Learned estimates of DFT results for materials that may not exist (not first-principles results).

Formula; Space group; Case; Method; Remark; Transition level above valence band (+1/0) [eV]
S3 Sn1 Zr1; Pnma; In replacing Sn; ML-DD-RSH-CAM; further charges may be stable; 0.7